C14H19NO [No. 154], neutral v_O defect, oxygen chemical potential at its upper limit | ML-DFT (r2SCAN) | total magnetic moment change ΔM -0.02 Bohr magnetons
HfTi2Sb [P42/mmc], neutral Sb vacancy, Sb-rich | ML-DFT (r2SCAN) | total magnetic moment change ΔM 0.13 Bohr magnetons
W2HfIn [Fm-3m], neutral W vacancy, W-rich | ML-DFT (r2SCAN) | total magnetic moment change ΔM 0.01 Bohr magnetons
monoclinic Bi2O6Sr2, neutral v_Sr defect, strontium chemical potential at its upper limit | ML-DFT (r2SCAN) | total magnetic moment change ΔM 0.00 Bohr magnetons
Sb2SiTe4 [No. 166], neutral v_Te defect, tellurium chemical potential at its upper limit | ML-r2SCAN+rVV10 | total magnetic moment change ΔM 0.00 Bohr magnetons
CuGe2MgO6 [No. 15], neutral v_Cu defect, copper chemical potential at its upper limit | ML-DFT (r2SCAN) | total magnetic moment change ΔM 1.11 Bohr magnetons
strontium lanthanum platinum germanide (SrLaPtGe2) [No. 12], neutral v_Pt defect, platinum chemical potential at its upper limit | ML-DFT (r2SCAN) | total magnetic moment change ΔM 0.00 Bohr magnetons
hafnium aluminum carbide (Hf3AlC2) [No. 194], neutral v_Hf defect, hafnium chemical potential at its upper limit | ML-DFT (r2SCAN) | total magnetic moment change ΔM -0.01 Bohr magnetons